formula, space group, method, result
orthorhombic LaAl17In2Co2GePd4, No. 70, ML-DFT (r2SCAN), colour parameter L* 80
rhombohedral Ta4In3BaO12, No. 166, ML-DFT (r2SCAN), total magnetic moment per atom 0.00 μ_B/atom